Mg5Al in P4/mmm
functional: ML-DFT (r2SCAN)
intraband plasma frequency: 7.99 eV

Mg3Ag4Si8 in C2/m
functional: ML-DFT (r2SCAN)
intraband plasma frequency: 3.67 eV

LaNdFe4P4 in Pmmn
functional: ML-DFT (r2SCAN)
intraband plasma frequency: 1.64 eV

FeIr2Al8 in Immm
functional: ML-DFT (r2SCAN)
intraband plasma frequency: 3.00 eV

BaAu2Ga5 in P4/mmm
functional: ML-DFT (r2SCAN)
intraband plasma frequency: 5.36 eV

Mg3Ni6Bi3Pd11Au in P312
functional: ML-DFT (r2SCAN)
intraband plasma frequency: 3.10 eV

BeNbNi2RuAu in P-1
functional: ML-DFT (r2SCAN)
intraband plasma frequency: 2.94 eV

Ti3CoNi4Bi18 in P3m1
functional: ML-DFT (r2SCAN)
intraband plasma frequency: 2.40 eV